Predictions of a model fitted to DFT for possibly hypothetical materials.

Within ML-DFT (r2SCAN), the W(Ge) alloy at 800 K is found to have a free energy of grain boundary segregation of -1.49 eV. Within ML-DFT (r2SCAN), Ba2 C2 F3 In1 O6 in Pbcn is found to have a low-frequency dielectric constant of 8.4. Within ML-DFT (r2SCAN), an Ir1 Rh5 Ti2(11-20) slab in R3m is found to have a work function φ of 4.44 eV. Within ML-r²SCAN with hybrid band edges, the Pr2O3/GaN insulator-semiconductor interface (remark: a learned potential made the glass; this method failed a lab check; 4f levels left out) is found to have an electron tunneling barrier of 1.36 eV. Within ML-r²SCAN with HSE06 band edges, an O-on-Cd antisite in Cd1 Mg5 O6 in C2/m (remark: further charges may be stable) is found to have a (+1/0) charge transition level above the VBM of 0.96 eV. tetragonal Ti5Se4(100) on top of orthorhombic BaCO3(100) was studied in ML-r²SCAN+rVV10 with HSE06 band edges (remark: this method failed a lab check), where its n-type barrier height equals 2.19 eV. Within ML-DFT (r2SCAN), Ga1 Ni2 Sr1 Zn1 in I-4m2 is found to have a formation energy per atom of -0.26 eV/atom. A Rb interstitial in O6 Rb1 Si2 Sm1 in C2/c was studied in ML-DD-RSH-CAM (remark: further charges may be stable; 4f levels left out), where its (+1/0) charge transition level above the VBM equals 7.82 eV.